Machine-learning estimates, not calculations

Task: estimate the estimated HSE06 result for a hafnium atom occupying a germanium site beside a Be_Ge substitution in α-quartz GeO2 (space group P3121).
Answer: neutral-state association energy 0.8 eV